Machine-learning estimates, not calculations

formula	method	work of separation per unit area [J/m2]
AuI(001)/BP(100)	estimated r2SCAN+rVV10	0.3